Estimates, from a fitted model

ML-estimated high-frequency dielectric constant:
Al0.6016Ga0.0384In0.13Co0.23N = 5.1
La0.078Al0.64In0.052Ga0.23N = 4.74
DyGaS3 = 5.9
KFe(MoO4)2 = 3.72
YbCeSm4S9 = 7.3
InH3 = 4.67
CsRb2ReF10 = 2.12
Sr2NaAgN2 = 5.9